Estimates, from a fitted model

# ML-estimated melting point [K]; ML-estimated atomic volume [Å³ per atom]; ML-estimated coefficient of thermal conductivity [W/mK]; ML-estimated enthalpy of formation ΔH_f [eV/atom]; ML-estimated highest optical phonon frequency [cm⁻¹]
NbTeCl3 714, 26.7, 1.03, -1.19, 380
I2O7 465, 14.39, 5.6, -0.14, 910
RbScAs2S7 913, 25.4, 0.98, -0.78, 470
IrSe3 (iridium triselenide) 1360, 19.65, 4.75, -0.40, 263
NaEr2Ag3Te5 (sodium erbium silver telluride) 1218, 28.4, 0.61, -0.90, 176
Ca4P3 (calcium phosphide) 1798, 24.2, 2.61, -1.30, 336
Fe-Co compound Fe2Co 1736, 11.74, 111, -0.08, 300
Cs0.46K0.54Cl (cesium potassium chloride) 931, 34.7, 1.45, -2.28, 147